Estimates, from a fitted model

For each compound: ML-estimated electrical resistivity [μΩ cm]; ML-estimated melting temperature T_m [K]; ML-estimated thermal conductivity κ [W m⁻¹ K⁻¹]
In2Rh3 41.2, 1596, 21
La3BeSb5 (P63/mcm, no. 193) 96, 1657, 9
Pm-3m Hg3CoC 107, 793, 6.0